Formula; Theory; Valence offset (film less substrate) [eV]
P42/mnm GeO2(110) on F-43m BP(110); ML-r2SCAN+rVV10 with HSE06 band edges; -2.54
Li₂PdO₂ (001) (Immm) on HfO₂ (001) (P4₂/nmc), lattice match 3; ML-r2SCAN+rVV10 with HSE06 band edges; 2.30
P42/mnm GeO2(100) on F-43m InSb(110); ML-r2SCAN+rVV10 with HSE06 band edges; -3.48
Pmc21 InGaN2(100) [wurtzite (11-20)] on I-42d ZnGeP2(110), fit 3; ML-r2SCAN+rVV10 with HSE06 band edges; -0.83